{"formula": "SrMnSnF6", "sg": "C222", "xc": "ML-r²SCAN+U and HSE06", "static dielectric constant": 17.0}